According to ML-HSE06, Ca$_2$SrO$_3$ (Cmc2$_1$, orthorhombic) has an estimated E$_{gap}$ of 4.59 eV.